Surrogate-model predictions for materials that may not exist (not first-principles results)

With ML-r2SCAN with HSE06 band edges, we obtain for the Hf5Ge3/AlAs(110) metal-semiconductor junction (remark: this method failed a lab check) an n-SBH of 0.68 eV.